Predictions of a model fitted to DFT for real and hypothetical materials:

Within ML-r²SCAN, a ScAl₃ contact to Si (001), with Pd segregation is found to have a specific interface energy γ_i of 0.6 J/m².